Estimated by a model fitted to DFT

R-3m AgInO2(11-20) on R-3m RbErS2(10-14); ML-predicted r²SCAN+rVV10; work of separation W_sep: 0.9 J/m2
P6/mmm BaAg5(0001) on R-3 CaSnF6(11-20); ML-predicted r²SCAN+rVV10 (remark: this method failed a lab check: work of separation); work of separation W_sep: 0.8 J/m2
F-43m BAs(111)A on P63/mmc MoTe2(0001); ML-predicted r²SCAN+rVV10; work of separation W_sep: 0.4 J/m2
I4/mmm VNi3(101) on R-3m TlSbTe2(10-14); ML-predicted r²SCAN+rVV10 (remark: this method failed a lab check: work of separation); work of separation W_sep: 3 J/m2
P-4m2 InGaSb2(100) [zincblende (110)] on P-3m1 HfSe2(0001); ML-predicted r²SCAN+rVV10; work of separation W_sep: 0.2 J/m2
cubic Sr3SnO(110) grown on hexagonal VB2(10-12); ML-predicted r²SCAN+rVV10; work of separation W_sep: 1.6 J/m2
tetragonal CuInSe2(101) grown on tetragonal ThOS(001); ML-predicted r²SCAN+rVV10; work of separation W_sep: 0.3 J/m2
cubic LaMg(110) grown on cubic Mg2Sn(110); ML-predicted r²SCAN+rVV10 (remark: this method failed a lab check: work of separation); work of separation W_sep: 1.5 J/m2